# Predictions of a model fitted to DFT for known or invented materials (not first-principles results)

Formula  Space group  Case  Theory  Result
Zr9SnO20  C2/m  (11-1) surface  ML-DFT-r2SCAN  IP 7.07 eV
Ag(001)/LiTaO3(11−20) interface  -  -  ML-r2SCAN+rVV10 with HSE06 band edges  electron injection barrier 1.14 eV